Calculated results with some random noise added

Task: estimate the approximate HSE06 result for an interstitial H atom directly beside the Mg-on-Ti substitution in rutile (TiO2) (remark: sensitive to the host's soft mode).
Answer: binding energy with the Fermi level at the host's own trapped electron's level -0.2 eV

Q: What does approximate r2SCAN give for P in interstitial configuration carrying total charge -1 in hexagonal La2O3?
A: The migration barrier (within the (0 0 1) plane) is 0.93 eV.

Task: estimate the approximate HSE06 result for the first-neighbour pair formed by C at an interstitial site and the As_Si substitutional defect in diamond cubic Si (remark: at or just beyond a band edge in HSE06).
Answer: transition level for +2/+1 relative to the VBM -0.18 eV

Q: What does approximate r2SCAN give for Al-site Sc with an adjacent Al vacancy in the -3 charge state in Al2O3 (R-3c) (corundum)?
A: The migration energy (in all three dimensions) is 2.67 eV.